A fitted model's guesses (not calculations):

formula & method & remark & electron Schottky barrier [eV] \\
\hline
P-6m2 WN(0001) on P63/mmc BN(0001) & ML-r²SCAN+rVV10 with HSE06 band edges & this method failed a lab check & 2.97 \\